Surrogate-model predictions

formula  space group  case  method  remark  result
monoclinic hafnium zirconium oxide HfZrO4  Pc  Ag-Al pair (Ag(Hf)–Al(Zr)), an ordered alloy  estimated HSE06  shallow levels aren't counted  transition level (−4/−2) above E_v 2.05 eV
bixbyite Y2O3  Ia-3  P–vacancy pair moving on the O sublattice, -1 charge state  surrogate HSE06  -  migration barrier 2.92 eV
InGaZnO4  P2/m  Ca on Ga's site next to Ta on Zn's site, an ordered alloy  ML-predicted HSE06  -  binding energy E_b for neutral defects (positive means attraction) 3.02 eV
bcc Nb  Im-3m  As–vacancy pair moving on the Nb sublattice  ML-r2SCAN  -  migration barrier 1.06 eV
beta-Si3N4  -  C-Fe pair (C(Si)–Fe(i))  ML-HSE06  shallow levels aren't counted  acceptor level (−1/0) above E_v 3.41 eV
ceria (CeO2)  -  Nb-Ni pair (Nb(Ce)–Ni(Ce))  ML-estimated HSE06  -  binding energy E_b for Nb(Ce)^{+1} + Ni(Ce)^{-2} → (Nb(Ce)–Ni(Ce))^{-1} (positive means attraction) 0.63 eV
rutile (TiO2)  -  As-Be pair (As(Ti)–Be(i))  ML-estimated HSE06  shallow levels aren't counted  transition level (+1/+3) above E_v 2.64 eV
cubic calcium fluoride CaF2  Fm-3m  C-F pair (C(F)–F(Ca))  estimated HSE06  shallow levels aren't counted  transition level (−4/−3) above E_v 7.47 eV